formula & symmetry & method & DOS at the Fermi level (SOC included) [per eV per atom] \\
\hline
Ni5RhTe12 & No. 12 & ML-r²SCAN+rVV10 & 0.420 \\
Hf3InP5Ru4 & No. 83 & ML-r²SCAN & 0.351 \\